# Values estimated by a neural network for possibly hypothetical materials (not calculations)

Calculations on BaTi2Se5 [No. 139] with ML-r2SCAN yield a mean interband ε2 from 800 to 2500 nm of 8. With ML-r2SCAN, we obtain for Pd2Sn3 [No. 62] a unscreened plasma energy of free electrons of 4.2 eV.